ML-r2SCAN+rVV10 gives Na3GdCl6 (space group R3, rhombohedral) a CBM effective mass of 44 m₀.